HgCdZnMg2Se5 (R3, #146)
functional: ML-r2SCAN+rVV10 and r2SCAN
largest harvesting figure: 1.1 GPa